Estimates only: a machine-learned model predicted what each named method would give, and no value below is a calculation or measurement. Some random noise has been added.

If ML-HSE06 is used for SiGe (F-43m) containing In substituting for Ge and a single Li atom replacing Ge as nearest neighbours, the resulting complex binding energy (sum of the two neutral formation energies minus that of the neutral pair) is about 1.3 eV.
Next is BN (P63/mmc) with the Cl interstitial sitting right next to an extra Na atom between lattice sites (remark: all defects neutral), where ML-HSE06 puts the defect-pair binding energy at about 4.61 eV.
Density functional theory with ML-r2SCAN puts the separation energy per unit area (after relaxation, impurity kept on the side that minimizes the energy) for the NiAl(110)-on-WSi-ended W5Si3-type W5Si3(110) interface carrying an amount of F equivalent to 0.38 ML (remark: not checked against measurements) at 0.9 J/m2.
Applied to the amorphous Ba0.8La0.2O1.1/Si(001) interface with an interstitial Li atom (remark: an idealized interface; a learned potential made the glass), ML-r2SCAN gives the bulk-to-interface segregation energy as about -0.5 eV.
System: Al at an interstitial site adjacent to Pd substituting for Al in α-Al2O3; functional: ML-HSE06; neutral binding energy (referenced to the two isolated neutral defects, positive if pairing is favoured): 4.8 eV.
The ML-r2SCAN relaxed adhesion energy (work per area to split the interface, minimized over which surface keeps the impurity) for Ni(111) deposited over Si at an areal density of 3.0 nm^-2 on fluorite-type BaF2(111) (remark: not checked against measurements) is 0.2 J/m2.
The predicted best-site segregation energy for Ta at an interstitial site at the interface that Ge(111) forms with V3Pt (remark: an idealized interface), using ML-r2SCAN, is about -2.6 eV.
Modelling an extra Ni atom on the monolayer in the first coordination shell of one W atom adsorbed on the sheet in monolayer WSe2 with ML-HSE06, one finds that the neutral binding energy (referenced to the two isolated neutral defects, positive if pairing is favoured) is 2.0 eV.
Density functional theory with ML-HSE06 puts the defect binding energy (pair and separate parts all uncharged, positive means bound) for Br substituting for O with a single Be atom replacing Hf as its nearest neighbour in HfZrO4 at 6.0 eV.
When CrB-type TaB(111) covered first with an amount of H equivalent to 0.38 ML and then with Al(111) (remark: not checked against measurements) is treated with ML-r2SCAN, the relaxed film-substrate work of separation is 2.01 J/m².
For a single C interstitial at the interface of Ge(001) with an overlayer of Sc5Si3 (remark: an idealized interface), the interface segregation energy at the ML-r2SCAN level of theory is -3.7 eV.
Applied to a film of Sn(100) on SnO2(101) (rutile structure) with a sheet density of 6.4e14 C atoms per cm² at the interface (remark: not checked against measurements), ML-r2SCAN gives the interfacial work of separation as about 0.1 J/m2.
The ML-r2SCAN value of the bulk-to-interface transfer energy (dopant energy at the best interface site minus that in the semiconductor) for one Ag atom in an interstitial position at the Ge(001) face beneath a layer of Hf3Rh5 (relaxed from COD 1523697) (remark: an idealized interface) is -2.3 eV.
The short answer is that the ML-HSE06 defect-defect binding energy for the 1NN complex of a substitutional Ni atom with N substituting for Ge in germanium (remark: all defects neutral) is 1.3 eV.
As for the Sb(0001)-on-Ta2O5(100) (B-type pentoxide structure) interface carrying 3.7 atoms of C per square nanometre (remark: not checked against measurements), the work of separation with ML-r2SCAN comes out at about 0.0 J/m².
For the work of separation for Rh(111)/Ti-ended Ti3SiC2(0001) (312 MAX structure) with Al impurities at 1.4e15 cm⁻² between film and substrate (remark: not checked against measurements), the ML-r2SCAN value is about 3.8 J/m².
In the case of the nearest-neighbour configuration of an interstitial Ru atom and an interstitial Ni atom in zinc-blende CdTe, the neutral-state binding energy from ML-HSE06 is 1.27 eV.
ML-r2SCAN puts the bulk-to-interface segregation energy for a single P atom replacing Si at the interface between Rh (fcc) and SiGe(001) (remark: an idealized interface) at about -0.84 eV.
